Surrogate-model predictions for real and hypothetical materials (not calculations).

[ML-DFT-r2SCAN] monoclinic Ca12Ga6Si10Ge5 in P2/m, monoclinic: plasma energy = 2.2 eV
[ML-DFT-r2SCAN] TiMnGaNiMo8 in C222: plasma energy = 3.2 eV
[ML-r²SCAN+U] tetragonal Ra3Sc2O7 in I4/mmm, tetragonal: plasma energy = 1.5 eV
[ML-DFT-r2SCAN] orthorhombic Sb4FeZn3 in Pmm2, orthorhombic: plasma energy = 2.7 eV
[ML-DFT-r2SCAN] Y4NiBi2 in Pbcn: plasma energy = 1.3 eV
[ML-DFT-r2SCAN] tetragonal NbAu4Zn3 in P4/mmm, tetragonal: plasma energy = 6.6 eV
[ML-DFT-r2SCAN] SrIr2CuGa4 in R-3m: plasma energy = 4.8 eV
[ML-DFT-r2SCAN] Ta7Fe7Ni2Ir7Pd8 in Cmmm: plasma energy = 2.8 eV
[ML-DFT-r2SCAN] monoclinic ScPd8Ni2 in C2/m, monoclinic: plasma energy = 3.5 eV
[ML-DFT-r2SCAN] monoclinic LaMg11Zn in C2/m, monoclinic: plasma energy = 4.1 eV
[ML-DFT-r2SCAN] orthorhombic CoAgIrAu in Pbcm, orthorhombic: plasma energy = 4.7 eV
[ML-DFT-r2SCAN] Ba2PdIn4Ge3 in P-4m2: plasma energy = 3.1 eV
[ML-DFT-r2SCAN] Mo2Ni6Rh in C2/m: plasma energy = 3.1 eV
[ML-DFT-r2SCAN] monoclinic V6NiGe11 in P2, monoclinic: plasma energy = 1.5 eV
[ML-DFT-r2SCAN] tetragonal Ba2CaAg2 in P4/mbm, tetragonal: plasma energy = 2.4 eV
[ML-DFT-r2SCAN] TiMnFeCo in F-43m: plasma energy = 3.4 eV